Machine-learning estimates for known or invented materials (not simulated directly):

At the ML model of a learned potential level, glassy Y0.41Si0.4Al0.12Ti0.07O1.35N0.26 shows a mass per unit volume of 3.86 g cm⁻³.
According to an ML model of a learned potential, glassy Se53Sb26Si13Ge8 has a mass per unit volume of 4.43 g cm⁻³.
At the ML model of a learned potential level, glassy SiO2-Ta2O5 (27.4 mol% Ta2O5, balance SiO2) shows a mass per unit volume of 4.20 g cm⁻³.
At the ML model of a learned potential level, amorphous Si63Y22Al8Mg7 oxide shows a mass per unit volume of 2.98 g cm⁻³.
According to an ML model of a learned potential, amorphous Ge69Al31 oxide has a mass per unit volume of 3.20 g cm⁻³.
At the ML model of a learned potential level, glassy MgO-La2O3-Y2O3 (18.5 mol% La2O3 and 13.9 mol% Y2O3, balance MgO) shows a mass per unit volume of 4.62 g cm⁻³.
According to an ML model of a learned potential, glassy MgO/Al2O3-doped SiO2 (10.6 mol% MgO and 5.8 mol% Al2O3) has a mass per unit volume of 2.28 g cm⁻³.
According to an ML model of a learned potential, glassy S47Ge28Al14As11 has a mass per unit volume of 3.27 g cm⁻³.
At the ML model of a learned potential level, glassy S41Ge29Te17Si13 shows a mass per unit volume of 3.35 g cm⁻³.
At the ML model of a learned potential level, amorphous Se94Al6 oxide shows a mass per unit volume of 3.66 g cm⁻³.
According to an ML model of a learned potential, amorphous Ge16Si20Ga12Te47Se5 has a mass per unit volume of 4.65 g cm⁻³.
According to an ML model of a learned potential, glassy Se72S15Si13 has a mass per unit volume of 3.39 g cm⁻³.